crystal; space group; functional; predicted electronic band gap [eV]
IrCuSc; P4/mmm; ML-r2SCAN meta-GGA; 0.00
Sr4PdPt; P4/mmm; ML-r2SCAN meta-GGA; 0.00
Ba5Zn5Ga9Au2; C2/m; ML-r2SCAN meta-GGA; 0.00
In2SiSeS2; P-1; ML-r2SCAN+rVV10; 1.31
ScZn3N3; P63/mmc; ML-r2SCANh; 1.74
Al9Ni3La2; C2/c; ML-r2SCAN meta-GGA; 0.00
OsNi2NbSr2; Cmc2_1; ML-r2SCAN+rVV10; 0.00
Bi2ZnSe3; P3m1; ML-r2SCAN meta-GGA; 0.06
Mg8HfCaBaN8; C2/c; ML-r2SCAN meta-GGA; 2.26
Ir3Al; P-4m2; ML-DFT (PBEsol); 0.00
Cu5OF4; I4/m; ML-r2SCAN meta-GGA; 0.00
Ni3Ca2Ge5O12; R-3m; ML-r2SCAN meta-GGA; 1.91